These calculated values have been blurred a little, so none is exact

formula & symmetry & case & functional & remark & result \\
\hline
m-HfO2 & - & Sr substituting for Hf and substitutional La on the Hf site on neighbouring sites & approximate HSE06 & the host may rearrange around La_Hf–Sr_Hf(0); the host may rearrange around Sr_Hf(0) & pair binding energy (La_Hf(0) + Sr_Hf(0) → La_Hf–Sr_Hf(0)) 0.23 eV \\
theta-Al2O3 & C2/m & nearest-neighbor pair of a H atom at an interstitial site and a H interstitial & approximate HSE06 & - & binding energy (positive if they attract) (between neutral defects) 3.04 eV \\
monoclinic ZrO2 & - & nearest-neighbour pair of substitutional Hf on the Zr site and one Hf atom in place of a host Zr atom & approximate HSE06 & - & binding energy (positive if they attract) (between neutral defects) 0.3 eV \\
diamond cubic Si & Fd-3m & As on Si's site next to In on Si's site & approximate HSE06 & - & binding energy, neutral complex from neutral partners 1.9 eV \\
wurtzite GaN & - & complex of an extra, interstitial nitrogen atom and an extra, interstitial nitrogen atom & approximate HSE06 & - & binding energy of the neutral pair 2 eV \\
4H-SiC & - & oxygen atom at an interstitial site beside a Ge_Si substitution & approximate HSE06 & - & binding energy (positive if they attract) (Ge_Si(0) + O_i(0) → Ge_Si–O_i(0)) -0.35 eV \\
β-Ga2O3 & C2/m & H_i defect with Fe substituting for Ga as its nearest neighbour & approximate HSE06 & - & binding energy (positive if they attract) (between neutral defects) 1.19 eV \\
α-quartz SiO2 & - & N at an O site beside N at an O site & approximate HSE06 & - & binding energy for N_O(0) + N_O(+1) → N_O–N_O(+1) 2.81 eV \\
2H-AlN & - & Li_Al substitution next to a Ti atom occupying an Al site & approximate HSE06 & - & equilibrium binding energy at the valence band's top -0.37 eV \\
diamond-cubic Ge & Fd-3m & first-neighbour pair formed by Sb on the Ge sublattice and Ga substituting for Ge & approximate HSE06 & - & pair binding energy for a Fermi level at the conduction band's bottom 0.49 eV \\